1. O-terminated diamond(111)–VNi3 interface: ML-r2SCAN with HSE06 band edges (remark: this method failed a lab check) Schottky barrier height for electrons 3.38 eV
2. Sr3MgCr12O32 (C2/m, #12): ML-r2SCAN+U modulus of rigidity 40.9 GPa
3. PtTe2/MoS2 monolayer contact: ML-r2SCAN+rVV10 with HSE06 band edges (remark: this method failed a lab check) Schottky barrier height for electrons 0.35 eV
4. Mg3Se2S (P-3m1, #164), Li in an interstitial position: an ML model of the study of a defect (r2SCAN+rVV10, against HSE06's band edges) (remark: further charges may be stable) E_form (mid-gap Fermi level, growth conditions favoring the defect) 0.32 eV
5. junction between KTaO3 and BiInO3, (001) orientation, at the in-plane lattice constant of KTaO3: an ML model of a dielectric-dependent hybrid + SOC (remark: this method failed a lab check) band offset CBM(BiInO3) − CBM(KTaO3) 0.68 eV
6. K5As3O10 (P321, #150): ML-HSE06 E_form -1.66 eV/atom
7. Mn2CP (Pna21): ML-r2SCAN E_form -0.19 eV/atom
8. BaZnF4(010) [Cmc2_1] covered by InN(11-20) [P6_3mc]: ML-r2SCAN+rVV10 with HSE06 band edges band offset VBM(InN) − VBM(BaZnF4) 3.79 eV
9. Ca2EuInO6 (Fm-3m): ML-r2SCAN intraband plasma frequency 1.30 eV
10. β-Al0.75Ga1.25O3/β-Al1.5In0.25Ga0.25O3 on β-Al0.5Ga1.5O3(−201): an ML model of a dielectric-dependent hybrid + SOC (remark: this method failed a lab check) band offset CBM(β-Al1.5In0.25Ga0.25O3) − CBM(β-Al0.75Ga1.25O3) 0.41 eV
11. TaRuRh (Fd-3m, #227): ML-r2SCAN intraband plasma frequency 4.90 eV
12. Rb2AgTaSe4 (Fddd, #70): ML-r2SCAN r2SCAN electronic dielectric constant 4.29
13. I4/mmm Bi2O2Se(103) on F-43m CdTe(110): ML-r2SCAN+rVV10 with HSE06 band edges band offset VBM(Bi2O2Se) − VBM(CdTe) -0.58 eV
14. PaLaMnGa2 (P4/nmm), (112) surface: an ML model of the study of adsorption in HSE06 (starting from r2SCAN's structures) HSE06 adsorption energy of CO -1.94 eV
15. Sr6TeSe3S2 (C2/m, #12), (20-1) surface: ML-r2SCAN+rVV10 surface energy per unit area 0.63 J/m²
16. Ga(010) on LaInO3(100) (orthorhombic perovskite structure): ML-r2SCAN+rVV10 with HSE06 band edges Schottky barrier height for electrons 1.15 eV
17. Ta2AlCu4BiO12 (R-3, #148): ML-HSE06 clamped-ion dielectric permittivity ε(∞) 5.45
18. Pd impurity in Au at T = 700 K: ML-r2SCAN grain-boundary segregation free energy ΔG_seg -0.06 eV
19. Ca4V3IrBr12 (Cmmm): ML-r2SCAN+rVV10 effective mass (holes) 14.0 m_e
20. Ca2MnTl2As2Te2 (P6_3/mmc, #194): ML-HSE06 estimated E_gap 0.80 eV
21. Hf2Nd2O7/Si3Ge insulator-semiconductor interface: ML-r2SCAN with hybrid band edges (remark: a learned potential made the glass; this method failed a lab check; 4f levels left out) conduction band offset (Hf2Nd2O7 minus Si3Ge) 2.02 eV
22. SrNaAu2As2 (Pnnm, #58): ML-r2SCAN E_form -0.71 eV/atom
23. Ta2Fe5B2As (P4/mbm, #127): ML-r2SCAN estimated E_gap 0.00 eV
24. O-terminated diamond(111)–WIr3 interface: ML-r2SCAN with HSE06 band edges (remark: this method failed a lab check) Schottky barrier height for electrons 3.65 eV